Machine-learned estimates follow: all values approximate what the named method would give, and none is a calculation or measurement. Some random noise has been added.

What does estimated DFT-HSE06 give for the binding energy of Br occupying one Se site with an extra Mo atom on the monolayer as its nearest neighbour in MoSe2 monolayer (remark: all defects neutral)? 2.36 eV.
The estimated DFT-HSE06 functional places the association energy for neutral pair from neutral constituents (positive means attraction) for the Au-Zr pair (Au$_{i}$–Zr$_{Sc}$) in cubic scandia at 2.6 eV.
Estimated DFT-HSE06 predicts the pairing energy (neutral defects, positive = bound) for Bi on Ti's site next to Na on Ti's site in anatase TiO2 (I41/amd) to be 2.80 eV.
With estimated DFT-HSE06, the association energy (neutral pair from neutral constituents, positive = bound) for interstitial Ti paired with a Sr vacancy defect in tetragonal STO (I4/mcm) is 7.4 eV.
The table lists the estimated DFT-HSE06 pair binding energy (neutral defects, > 0 is attractive) for a Li–Hf defect pair (Li$_{\mathrm{i}}$–Hf$_{\mathrm{Si}}$) in sinoite (disilicon dinitride oxide) as about 0.5 eV.
Note on a complex of interstitial scandium and interstitial cobalt in magnesium oxide: Eb for neutral defects (isolated defects minus complex) with estimated DFT-HSE06 is 4.64 eV.
The E_b (positive means attraction) for neutral defects obtained with estimated DFT-HSE06 for a Ca–Li defect pair (Ca_Ga–Li_i) in gallium(III) antimonide is about 2.10 eV.
The estimated DFT-HSE06 value of the pairing energy (isolated neutral defects minus neutral pair, positive if bound) for MoS2 monolayer containing a single Al adatom and an added F atom on top of the layer as nearest neighbours is about 4.6 eV.
Result for Ba on B's site next to S on N's site in BN (F-43m), estimated DFT-HSE06 level, binding energy for neutral defects (> 0 is attractive): about 1.90 eV.
Based on estimated DFT-HSE06, the pairing energy (neutral defects, > 0 is attractive) for P on Te's site next to Pt on Cd's site in zinc-blende CdTe (F-43m) is estimated at 1.0 eV.
The estimated DFT-HSE06 prediction for the binding energy (positive if they attract) (between neutral defects) of Br on Se's site next to interstitial Ru in zinc-blende ZnSe (F-43m) is 0.49 eV.
The estimated DFT-HSE06 binding energy for Ru occupying one W site with an extra Na atom on the monolayer as its nearest neighbour in WSe2 monolayer (remark: all defects neutral) is 1.6 eV.
As for the C_W–V_Se pair in 2H-tungsten diselenide (P63/mmc, hexagonal), the Eb (positive means attraction) for neutral pair from neutral constituents with estimated DFT-HSE06 comes out at 2.2 eV.
For a nearest-neighbor C_Se–C_Se pair in 2H-WSe2, we find the estimated DFT-HSE06 association energy (isolated defects minus complex) for neutral defects to be about 0.9 eV.
